MoTi5Ba2F21 [P21/c] | ML-r2SCAN+U | elastic shear modulus: 28.0 GPa